Estimates from a network trained on simulations.

formula  symmetry  method  remark  top zone-centre optical mode [cm^-1]
tetragonal Mg₄Bi  I4/m  ML-DFT (r2SCAN)  without LO-TO splitting  249